Ca4PdRuO8 in Cmmm by ML-HSE -> ion-clamped dielectric constant 4.8
non-crystalline hafnium indium aluminum silicon oxide (In/(Hf+In+Al+Si) = 0.21, Al/(Hf+In+Al+Si) = 0.14, Si/(Hf+In+Al+Si) = 0.13) by ML-r2SCAN with HSE06's shift (remark: a learned potential made the glass; this method failed a lab check) -> predicted Tauc gap 4.7 eV